Compound	Method	Remark	Ideal work of separation [J m-2]
Sb (0001) coating on ZrSiO₄ (100) (zircon structure)	ML-r2SCAN+rVV10	this method failed a lab check	0.3
Cr (110) coating on Zr-terminated ZrB₂ (0001) (aluminium diboride structure)	ML-r2SCAN+rVV10	this method failed a lab check	4.3